Estimated by a model fitted to DFT

Formula	Symmetry	Case	Functional	Remark	Result
diamond (C)	-	Si_C-Cu_i pair	ML-estimated HSE06	shallow levels aren't counted	transition level above valence band (0/-1) 4.2 eV
diamond cubic Si	Fd-3m	Al_Si substitution next to a palladium atom occupying a silicon site	surrogate HSE06	shallow levels aren't counted	0/-1 level, VBM-referenced 0.69 eV
cubic BN	-	S on N's site next to Se on N's site	ML-estimated HSE06	shallow levels aren't counted	+2/0 level, VBM-referenced 4.89 eV
α-quartz SiO2	P3221	Sr_Si-Y_Si pair	ML-predicted HSE06	shallow levels aren't counted	-2/-3 ionization level above the VBM 4.68 eV
2H-WS2	P63/mmc	Al at a W site paired with a Se_S substitution	surrogate HSE06	shallow levels aren't counted	-1/-2 thermodynamic level (from VBM) 0.56 eV
bixbyite In2O3	Ia-3	Si atom occupying an In site next to a Mn_i interstitial	ML-estimated HSE06	shallow levels aren't counted	thermodynamic +2/+1 level above the valence band 2.42 eV
monoclinic HfO2	P21/c	1NN complex of the Ca-on-Hf substitution with Li at a site normally held by Hf	surrogate HSE06	shallow levels aren't counted	thermodynamic -2/-3 level above the valence band 1.68 eV
InGaZnO4	P2/m	complex of Ca at a Zn site and S on the O site, an ordered alloy	ML-predicted HSE06	shallow levels aren't counted	(+2/0) level measured from the valence band maximum 1.23 eV
2H-MoS2	-	Al_Mo-O_S complex	ML-predicted HSE06	shallow levels aren't counted	energy of the -2/-3 transition above the valence band top 1.07 eV
zircon, ZrSiO4	-	one Li atom in place of a host Si atom directly beside La on the Zr sublattice	ML-estimated HSE06	shallow levels aren't counted	transition level above valence band (-2/-3) 2.77 eV
Hf0.5Zr0.5O2 in hafnia's polar orthorhombic form, with Hf and Zr in alternate (001) planes	-	nearest-neighbor pair of yttrium replacing a zirconium atom and a B_Zr substitution	ML-predicted HSE06	shallow levels aren't counted	transition level above valence band (+1/0) 0.69 eV
3C-SiC	F-43m	B_C-Cl_Si complex	surrogate HSE06	shallow levels aren't counted	+1/0 level relative to the VBM 1.71 eV
wurtzite AlN	-	O at an interstitial site next to a single Hf atom replacing Al	ML-predicted HSE06	shallow levels aren't counted	+1/-1 level relative to the VBM 2.43 eV
zinc-blende ZnSe	-	Ta at a site normally held by Zn with Mg at a site normally held by Zn as its nearest neighbour	ML-estimated HSE06	shallow levels aren't counted	transition level above valence band (+1/0) 2.25 eV
cubic BAs	F-43m	interstitial As next to a single O atom replacing As	estimated HSE06	shallow levels aren't counted	thermodynamic -1/-2 level above the valence band 1.8 eV
hexagonal La2O3	-	Sc-on-La substitution in the first coordination shell of C on the La sublattice	estimated HSE06	shallow levels aren't counted	ε(-3/-5) above the valence band maximum 4.38 eV
ZB GaAs	-	nearest-neighbor pair of substitutional Zn on the Ga sublattice and K at a Ga site	estimated HSE06	shallow levels aren't counted	(-2/-3) level measured from the valence band maximum 0.95 eV
monoclinic ZrO2	-	Ga on the Zr sublattice directly beside an extra Cr atom between lattice sites	ML-HSE06	shallow levels aren't counted	energy of the 0/-1 transition above the valence band top 4.2 eV
zincite (ZnO)	-	interstitial Co atom and Ga on the Zn sublattice side by side	ML-estimated HSE06	shallow levels aren't counted	transition level above valence band (+3/+2) 0.74 eV
zinc-blende InP	F-43m	Ga_P-Zr_In pair	ML-HSE06	shallow levels aren't counted	transition level above valence band (+1/0) 0.52 eV
tetragonal SrTiO3	-	substitutional Ag on the Ti sublattice next to a Ti vacancy	estimated HSE06	shallow levels aren't counted	position of the -1/-5 level above the VBM 1.37 eV
zinc-blende ZnS	-	Ag replacing a Zn atom paired with interstitial C	ML-HSE06	shallow levels aren't counted	+1/0 charge-state transition energy above the VBM 1.45 eV
periclase (MgO)	-	Hf on the Mg sublattice immediately neighbouring a single Cr interstitial	ML-HSE06	shallow levels aren't counted	transition level above valence band (0/-1) 6.44 eV
beta-Ga2O3	C2/m	interstitial N as a nearest neighbour of a single H interstitial	ML-HSE06	shallow levels aren't counted	transition level above valence band (+2/0) 1.87 eV